Formula  Space group  System  Theory  Energy of formation [eV]
Co₃Fe₄(AsO₄)₆  P1̄  neutral missing O atom (VO), at the O-rich extreme  ML-r2SCAN+U  2.3
Ba₂Ac₂Si₂O₉  P2₁/c  neutral missing Ba atom (VBa), at the Ba-rich extreme  ML-r²SCAN  9.5
potassium oxide KO  P2₁2₁2₁  neutral missing K atom (VK), at the K-rich extreme  ML-r2SCAN+rVV10  2.4
manganese cobalt gallium nitride MnCo₂GaN  P4/mmm  neutral missing Mn atom (VMn), at the Mn-rich extreme  ML-r²SCAN  0.9
P2Te3  P-1  neutral P vacancy, P-rich  ML-r2SCAN+rVV10  0.7
lithium bismuth sulfide LiBiS₂  I4₁/amd  neutral missing Bi atom (VBi), at the Bi-rich extreme  ML-r²SCAN  2.5
Cu5TeS3  P21  neutral Cu vacancy, Cu-rich  ML-r²SCAN  0.6
CaAlNpO6  P-31c  neutral O vacancy, O-rich  ML-r2SCANh  2.1
Rb₆Fe₆SnSi₁₇S₄₈  P1  neutral missing S atom (VS), at the S-rich extreme  ML-r2SCAN+U  0.5
SrAg₂PtV₂O₈  P3̄  neutral missing O atom (Va_O), at the O-rich extreme  ML-r2SCAN+U  3.7
Mg3Ga5  Cmcm  neutral Ga vacancy, Ga-rich  ML-r²SCAN  0.5
La₂MnNi₉ intermetallic  Cmmm  neutral missing Ni atom (VNi), at the Ni-rich extreme  ML-r²SCAN  1.0
Li7YZr2N6  P-31m  neutral N vacancy, N-rich  ML-r²SCAN  4.4
cadmium vanadium oxide CdV₄O₁₁  C2/m  neutral missing O atom (Va_O), at the O-rich extreme  ML-r²SCAN  2.3
SrAu2GeS4  I222  neutral S vacancy, S-rich  ML-r²SCAN  1.7
cesium zirconium nitride CsZr₄N₅  P6₃/mmc  neutral missing N atom (VN), at the N-rich extreme  ML-r²SCAN  3.6
cobalt palladium oxide CoPd₂O₄  Imma  neutral missing Co atom (VCo), at the Co-rich extreme  ML-r²SCAN  3.6
yttrium manganese oxide YMnO₃  R3̄c  neutral missing Mn atom (VMn), at the Mn-rich extreme  ML-r²SCAN  3.5
K₃Rb₃SiGeO₇  Pnc2  neutral missing O atom (VO), at the O-rich extreme  ML-r2SCAN+rVV10  4.3
TaO(OH)  Pnma  neutral missing Ta atom (VTa), at the Ta-rich extreme  ML-r2SCAN+U  8.7
strontium aluminum nitride Sr₃AlN  Pm3̄m  neutral missing N atom (VN), at the N-rich extreme  ML-r²SCAN  1.6
MnFeCo6  P4/mmm  neutral Co vacancy, Co-rich  ML-r²SCAN  1.7
silver cobalt telluride AgCo₂Te₄  Fd3̄m  neutral missing Te atom (VTe), at the Te-rich extreme  ML-r²SCAN  1.9
Zr2Ni4Sn2IrO17  Pm  neutral O vacancy, O-rich  ML-r2SCAN+U  1.2
ZrTi3Nb9Cr2C14  Cm  neutral C vacancy, C-rich  ML-r²SCAN  0.3
Ga2AlCrO6  R3  neutral O vacancy, O-rich  ML-r²SCAN  5.5
Ca₄MgSiPd₄  C2/c  neutral missing Ca atom (VCa), at the Ca-rich extreme  ML-r²SCAN  2.1
Y₆NiS₂N₄  R3̄m  neutral missing N atom (VN), at the N-rich extreme  ML-r²SCAN  4.0
Hf₂AlSi₂GePt₃  Pmn2₁  neutral missing Si atom (VSi), at the Si-rich extreme  ML-r²SCAN  1.6
CsRbGeOSeS  C2/m  neutral missing O atom (VO), at the O-rich extreme  ML-r²SCAN  3.3
Ti6Pb2AuBr7  Pmmm  neutral Br vacancy, Br-rich  ML-r²SCAN  3.3
ordered Sc₀.₁₂₅Al₀.₈₇₅N  Cm  neutral missing Sc atom (VSc), at the Sc-rich extreme  ML-r²SCAN  9.4